A fitted model's guesses for known or invented materials (not calculations).

When Y2Sc4Al17Ga12Ag3 in P-42m, #111 is calculated with ML-DFT (r2SCAN), the plasma frequency is 3.52 eV.